Rough figures, taken from calculations and perturbed at random.

Approximate r2SCAN unrelaxed work of separation for crystalline Zr$_{3}$Hf deposited on amorphous Al$_{2}$O$_{3}$ (remark: a learned potential made the glass): about 3.4 J/m².
For Au$_{5}$Sn deposited on GaN(0001) (remark: this method failed its lab check), approximate r²SCAN with HSE06 band edges gives the hole barrier as 2.33 eV.
Next is the 2D heterostructure MoS$_{2}$/HfSe$_{2}$ (remark: this method failed a lab check: barrier for holes), where approximate r²SCAN+rVV10 with HSE06 band edges puts the hole barrier from the lower sheet into the upper at about 0.22 eV.
For the segregation energy from the bulk for B substituting for Si in the amorphous Ti$_{0.50}$(Si,Ge)0.50 contact film on Si$_{0.5}$Ge$_{0.5}$ (site 4 with 3 Ti, 1 Ge and 2 Si neighbors, wide sample 9), the approximate HSE06+SOC value is about -0.7 eV.
For the 2D heterostructure MgAl$_{2}$Se$_{4}$/GeS (remark: this method failed a lab check: barrier for holes), the hole barrier from the lower sheet into the upper at the approximate r²SCAN+rVV10 with HSE06 band edges level of theory is about -0.3 eV.
Here the unrelaxed work of separation for crystalline HfN deposited on amorphous Al$_{2}$O$_{3}$, interfacial oxygen 4.5 nm⁻² (remark: a learned potential made the glass) is given by approximate r2SCAN as 5.21 J/m².
Estimated electron barrier for YPt$_{3}$ deposited on Ge(110) (remark: this method failed its lab check) (approximate r²SCAN with HSE06 band edges): 0.43 eV.
Based on approximate HSE06, the transition level above valence band (0/-1) for the complex formed by a vacant Se site and N on the Se site (Va$_\text{Se}$–N$_\text{Se}$) in 2H-Se$_{2}$W is estimated at about 1.40 eV.
Question: For the 2D heterostructure WS$_{2}$/HfS$_{3}$, what is the electron barrier from the lower sheet into the upper in approximate r²SCAN+rVV10 with HSE06 band edges? Answer: 0.93 eV.
The hole barrier from the first layer into the second that approximate HSE06+SOC assigns to In$_{0.375}$Al$_{0.625}$P/In$_{0.0625}$Ga$_{0.9375}$As on a (001) GaAs$_{0.375}$P$_{0.625}$ substrate is -1.2 eV.
The short answer is that the approximate HSE06 transition level above valence band (+1/-1) for the complex formed by a vacant O site and Y on the Hf site (Va$_\text{O}$–Y$_\text{Hf}$) in hafnon (HfO$_{4}$Si) is 3.7 eV.
The approximate r2SCAN value of the activation energy of diffusion for migration of the Zr$_\text{Cu}$–Va$_\text{Cu}$ pair in fcc Cu is about 2.28 eV.
At the approximate r²SCAN with HSE06 band edges level, the hole barrier for crystalline V$_{3}$NbC$_{4}$ deposited on amorphous Al$_{2}$O$_{3}$, interfacial oxygen 2 nm⁻² (remark: a learned potential made the glass; doubtful) is 3.25 eV.
If approximate r2SCAN is used for Bi in place of Ge or Si at the interface of Ge on Si(110) (1.59×10¹⁴ per cm²), the resulting segregation energy (from the interior of Si) is about 0.01 eV.
In this work, the unrelaxed work of separation for IrPt deposited on amorphous SiO$_{2}$ (remark: a learned potential made the glass) at the approximate r2SCAN level is about 0.4 J/m².
If approximate r2SCAN is used for O on the N site (O$_\text{N}$) in β-N$_{4}$Si$_{3}$ (remark: the host may rearrange around O_N(-1)), the resulting metastable transition level above valence band (0/-1) is 3.5 eV.
At the approximate HSE06 level, the metastable transition level below conduction band (-6/-7) for Ta on Hf's site next to interstitial O in HfZrO4 (Pc, an ordered alloy) (remark: the host may rearrange around Ta_Hf–O_i(-7); Ta_Hf–O_i(-7) may not be converged; some electrons of Ta_Hf–O_i(-7) may be the host's own) is 0.09 eV.
